Surrogate-model predictions

fcc platinum(100) on top of orthorhombic HfGeTe4(010)
functional: surrogate r2SCAN+rVV10
remark: this method failed a lab check: work of separation
work of separation W_sep: 1.4 J m-2

P-3m1 SiTe2(0001) on C2/c BiO2(111)
functional: surrogate r2SCAN+rVV10
remark: this method failed a lab check: work of separation
work of separation W_sep: 1.2 J m-2

Heusler Co2MnSn(111) on top of hexagonal chromium aluminum carbide (0001)
functional: surrogate r2SCAN+rVV10
work of separation W_sep: 5.2 J m-2

Fd-3m ZrW2(111) on P63mc GaN(10-10)
functional: surrogate r2SCAN+rVV10
remark: this method failed a lab check: work of separation
work of separation W_sep: 3.4 J m-2

cubic barium selenide (100) on top of rhombohedral silver indium oxide (01-12)
functional: surrogate r2SCAN+rVV10
work of separation W_sep: 0.8 J m-2

monoclinic ditellurium pentoxide (100) on top of tetragonal lanthanum copper oxyselenide (101)
functional: surrogate r2SCAN+rVV10
work of separation W_sep: 1.2 J m-2

potassium(110)/tantalum carbide (001) (rock salt structure)
functional: surrogate r2SCAN+rVV10
remark: this method has passed no lab check, and failed one on pairs that react
work of separation W_sep: 0.8 J m-2

Pm-3m Ni3Si(100) on P4/nmm BiOCl(001)
functional: surrogate r2SCAN+rVV10
remark: this method failed a lab check: work of separation
work of separation W_sep: 0.9 J m-2

P63mc PbI2(0001) [4H polytype] on Pnma Sb2Se3(100)
functional: surrogate r2SCAN+rVV10
work of separation W_sep: 0.2 J m-2

Fm-3m Cu(111) on P4/mmm NbRu(111)
functional: surrogate r2SCAN+rVV10
work of separation W_sep: 3.8 J m-2

bcc tungsten(100) on top of rock-salt thorium monophosphide (100)
functional: surrogate r2SCAN+rVV10
work of separation W_sep: 3.2 J m-2

hexagonal zirconium diboride (10-11) on top of monoclinic niobium diarsenide (001)
functional: surrogate r2SCAN+rVV10
work of separation W_sep: 3.1 J m-2

I-4 ZnAl2Se4(001) on Fm-3m NaCl(100)
functional: surrogate r2SCAN+rVV10
work of separation W_sep: 0.5 J m-2

tetragonal CuMnAs(100) on top of cubic titanium nitride (100)
functional: surrogate r2SCAN+rVV10
work of separation W_sep: 1.7 J m-2

CsCl-type YbIn(111) on top of post-perovskite CaPtO3(001)
functional: surrogate r2SCAN+rVV10
remark: this method failed a lab check: work of separation
work of separation W_sep: 3.2 J m-2

cubic gallium antimonide (110) on top of defect chalcopyrite zinc indium telluride (100)
functional: surrogate r2SCAN+rVV10
work of separation W_sep: 0.5 J m-2

I4/mcm Mo5Si3(110) on P63/mmc Ru(0001)
functional: surrogate r2SCAN+rVV10
work of separation W_sep: 5.1 J m-2

cubic scandium dodecaboride (111) on top of cubic indium antimonide (111)A
functional: surrogate r2SCAN+rVV10
remark: this method failed a lab check: work of separation
work of separation W_sep: 1.8 J m-2

chalcopyrite CaGeN2(110) on top of tetragonal copper gallium diselenide (101)
functional: surrogate r2SCAN+rVV10
work of separation W_sep: 1 J m-2

hexagonal Pt2Ge(10-10) on top of tetragonal CoPt(100)
functional: surrogate r2SCAN+rVV10
work of separation W_sep: 3.6 J m-2

NiAl(110) on NaTaO3(001) (orthorhombic perovskite structure)
functional: surrogate r2SCAN+rVV10
remark: this method failed a lab check: a work of adhesion's change between two substrates
work of separation W_sep: 1.1 J m-2

rhombohedral HgIn(01-12) on top of orthorhombic osmium diphosphide (001)
functional: surrogate r2SCAN+rVV10
remark: this method failed a lab check: work of separation
work of separation W_sep: 1.8 J m-2

F-43m BN(100) on I-42m Cu2ZnGeS4(001)
functional: surrogate r2SCAN+rVV10
work of separation W_sep: 1.5 J m-2

tetragonal Ti4O5(100) on top of orthorhombic zirconium monosilicide (111)
functional: surrogate r2SCAN+rVV10
work of separation W_sep: 2.2 J m-2

spinel zinc chromite (100) on top of orthorhombic barium titanate (100)
functional: surrogate r2SCAN+rVV10
work of separation W_sep: 2 J m-2

hexagonal indium nitride (11-20) on top of orthorhombic Na3AgO2(110)
functional: surrogate r2SCAN+rVV10
work of separation W_sep: 1.3 J m-2

cubic sodium bromide (110) on top of rhombohedral copper gallium oxide (01-12)
functional: surrogate r2SCAN+rVV10
work of separation W_sep: 0.4 J m-2

hexagonal SrAg5(11-21) on top of orthorhombic Cu3Sn(100)
functional: surrogate r2SCAN+rVV10
work of separation W_sep: 2 J m-2

W(110) on Li-ended LiAlO2(101) (γ-LiAlO2 structure)
functional: surrogate r2SCAN+rVV10
remark: this method failed a lab check: a work of adhesion's change between two substrates
work of separation W_sep: 0.9 J m-2

rhombohedral calcium cyanamide (11-20) on top of rhombohedral AgScO2(0001)
functional: surrogate r2SCAN+rVV10
work of separation W_sep: 1 J m-2

fcc silver(110) on top of CsCl-type YbPd(111)
functional: surrogate r2SCAN+rVV10
work of separation W_sep: 2.4 J m-2

orthorhombic Pd3Te2(110) on top of orthorhombic Nb3B4(001)
functional: surrogate r2SCAN+rVV10
work of separation W_sep: 3.8 J m-2